# Properties predicted by machine learning for materials that may not exist

Formula & Space group & Functional & Bulk modulus [GPa] \\
\hline
lutetium zinc sulfide (Lu₂ZnS₄) & Fd3̄m & ML-r²SCAN & 76 \\